{"compound": "Mg20Ga5Hf7O44", "space_group": "Pm", "system": "Ga and Hf on each other's sites, charge: 0", "method": "ML-r²SCAN", "ΔE for site exchange of a nearby atom pair [eV]": 0.34}
{"compound": "ZrGeTe4", "space_group": "Cmc21", "system": "Ge and Zr on each other's sites, charge: 0", "method": "ML-r2SCAN+rVV10", "ΔE for site exchange of a nearby atom pair [eV]": 1.09}
{"compound": "C₈H₆N₂O₅W", "space_group": "P1̄", "system": "interchange of one W atom and one H atom, charge: 0", "method": "ML-r2SCAN+rVV10", "ΔE for site exchange of a nearby atom pair [eV]": 5.46}
{"compound": "Hf₁₅Cu₂Ba₂", "space_group": "C2", "system": "interchange of one Cu atom and one Hf atom, charge: 0", "method": "ML-r²SCAN", "ΔE for site exchange of a nearby atom pair [eV]": 1.03}
{"compound": "BiSc₂O₂", "space_group": "I4/mmm", "system": "interchange of one Bi atom and one Sc atom, charge: 0", "method": "ML-r²SCAN", "ΔE for site exchange of a nearby atom pair [eV]": 7.30}
{"compound": "Pd3Zr", "space_group": "Pm-3m", "system": "Zr and Pd on each other's sites, charge: 0", "method": "ML-r²SCAN", "ΔE for site exchange of a nearby atom pair [eV]": 2.60}
{"compound": "Sn₂Sc", "space_group": "Cmcm", "system": "interchange of one Sn atom and one Sc atom, charge: 0", "method": "ML-r²SCAN", "ΔE for site exchange of a nearby atom pair [eV]": 2.19}
{"compound": "TeZn₂", "space_group": "Cmcm", "system": "interchange of one Zn atom and one Te atom, charge: 0", "method": "ML-r²SCAN", "ΔE for site exchange of a nearby atom pair [eV]": 2.30}
{"compound": "InRh₆Y₅", "space_group": "Immm", "system": "interchange of one Rh atom and one In atom, charge: 0", "method": "ML-r²SCAN", "ΔE for site exchange of a nearby atom pair [eV]": 1.35}
{"compound": "PdZr", "space_group": "Pnma", "system": "interchange of one Pd atom and one Zr atom, charge: 0", "method": "ML-r²SCAN", "ΔE for site exchange of a nearby atom pair [eV]": 2.46}
{"compound": "Pd₂CuAlTa₃Li₂", "space_group": "P4̄", "system": "interchange of one Li atom and one Al atom, charge: 0", "method": "ML-r²SCAN", "ΔE for site exchange of a nearby atom pair [eV]": 0.63}
{"compound": "β-SiB₃", "system": "interchange of one B atom and one Si atom, charge: 0", "method": "ML-r²SCAN", "ΔE for site exchange of a nearby atom pair [eV]": 1.09}